Rough figures, taken from calculations and perturbed at random

{"formula": "HfZrO4", "sg": "Pc", "case": "O vacancy paired with interstitial H, an ordered alloy", "xc": "approximate HSE06", "-1/-2 thermodynamic level (from VBM) [eV]": 4.81}
{"formula": "monoclinic HfO2", "case": "nearest-neighbour configuration of N at an interstitial site and substitutional Si on the Hf site", "xc": "approximate HSE06", "ε(+2/+1) − E_V [eV]": 2.42}
{"formula": "wurtzite AlN", "sg": "P63mc", "case": "Y occupying one Al site adjacent to the N monovacancy", "xc": "approximate HSE06", "thermodynamic 0/-1 level above the valence band [eV]": 4.34}
{"formula": "monoclinic ZrO2", "case": "Ti at a site normally held by Zr and La at a site normally held by Zr side by side", "xc": "approximate HSE06", "-1/-2 thermodynamic level (from VBM) [eV]": 4.2}